Rough figures, taken from calculations and perturbed at random

Au on Si's site next to interstitial Mn in diamond cubic Si (Fd-3m) was studied in approximate HSE, where its pair binding energy (neutral defects, positive means attraction) equals 2.2 eV.